Approximate values: calculated results with some random noise added.

Our approximate HSE06 estimate of the binding energy (positive if they attract) (between neutral defects) for Ba on Hf's site next to Ca on Hf's site in monoclinic HfO2 (P21/c) (remark: the host may rearrange around Ba_Hf–Ca_Hf(0); the host may rearrange around Ba_Hf(0); the host may rearrange around Ca_Hf(0)) is about 2.0 eV.
If you need the hole barrier for a-Al$_2$O$_3$ covered by largely disordered Mg, interfacial oxygen 2 nm⁻² (remark: a learned potential made the glass; doubtful), approximate r2SCAN with HSE06 band edges gives about 5.19 eV.
In this work, the segregation energy (from the interior of Ge) for In in place of Ge at the interface of GaAs on Ge(001) (1.55×10¹⁴ per cm²) at the approximate r2SCAN level is about -0.7 eV.
Result for the CdTe–Cd$_{0.8125}$Mg$_{0.1875}$Te heterointerface, coherently strained to (001)-oriented CdTe, approximate HSE06 + SOC level, electron barrier from the first layer into the second: 0.07 eV.
Note on a vacancy of Te next to a vacancy of Te in zinc-blende CdTe (F-43m): binding energy (positive if they attract) (v_Te(+2) + v_Te(+2) → v_Te–v_Te(+4)) with approximate HSE06 is -1.00 eV.
When the P$_{\mathrm{Ge}}$-As$_{\mathrm{Ge}}$ associate in Ge is treated with approximate HSE06, the binding energy (positive if they attract) (between neutral defects) is 0.3 eV.
Based on approximate HSE06, the binding energy (positive if they attract) (between neutral defects) for the P$_{\mathrm{Ge}}$-P$_{\mathrm{Ge}}$ associate in alpha-quartz GeO$_2$ (P3$_1$21) (remark: the host may rearrange around P_Ge–P_Ge(0)) is estimated at about 1.2 eV.
The approximate r2SCAN functional places the segregation energy (from the interior of In0.5Al0.5P) for an interfacial Fe impurity occupying the Al, Ga or In site in the In$_{0.5}$Al$_{0.5}$P-on-In$_{0.5}$Ga$_{0.5}$P(001) heterostructure (sheet concentration of 1.55×10¹⁴ atoms/cm²) at about 0.0 eV.
Approximate r2SCAN | a-HfO$_2$ covered by crystalline NbTi, interfacial oxygen 2 nm⁻² (remark: a learned potential made the glass) | unrelaxed work of separation | 2.86 J/m²
Based on approximate r2SCAN, the metastable transition level above valence band (-2/-3) for C on O's site next to interstitial Cu in α-quartz SiO2 (P3221) (remark: the host may rearrange around C_O–Cu_i(-3); C_O–Cu_i(-3) may not be converged) is estimated at 6.36 eV.
Method: approximate HSE06; property: migration barrier (in all three dimensions); structure: Mg$_{\mathrm{i}}$ diffusion in GaN (2+ charge state); value: about 2.4 eV.
For tin substituted for germanium or silicon at the interface of Ge grown on Si(001) (sheet concentration of 1.69×10¹⁴ atoms/cm²), the approximate HSE06 segregation energy (from the interior of Ge) is about -0.02 eV.
Question: For an O$_{\mathrm{i}}$ center in hexagonal La$_2$O$_3$ (P$\bar{3}$m1), what is the metastable transition level above valence band (-1/-2) in approximate HSE06? Answer: about 1.40 eV.
For the binding energy (positive if they attract) (Al_Hf(0) + La_Hf(+1) → Al_Hf–La_Hf(+1)) of Al on Hf's site next to La on Hf's site in HfZrO4 (Pc, an ordered alloy) (remark: the host may rearrange around Al_Hf–La_Hf(+1); the host may rearrange around La_Hf(+1)), approximate HSE06 yields about 1.59 eV.
For a system consisting of an amorphous Ti$_{0.50}$(Si,Ge)0.50 contact on Si$_{0.5}$Ge$_{0.5}$ (sample 2) with the Ge atom at site 3 of layer 1 (coordinated to 3 Ti, 2 Ge and 1 Si) replaced by S, the approximate r2SCAN (VASP, relaxed) shift of the electron barrier is about 0.1 eV.
The energy relative to the main interface site (in place of Ge, in the second atomic layer of Ge) that approximate HSE06 assigns to the Si$_{0.5}$Ge$_{0.5}$/Ge(001) heterojunction with an interfacial Ge or Si atom replaced by Mg (sheet concentration of 1.55×10¹⁴ atoms/cm²) (remark: the alloy is an ordered stand-in) is -0.03 eV.
